Compound	Symmetry	Functional	Result
monoclinic Ni₅FeTe₄	Pc	ML-r2SCAN, from the Fermi surface	directionally averaged Drude plasma energy 2.68 eV
La6RhIr2Pt	R3	ML-r2SCAN	predicted band gap 0.00 eV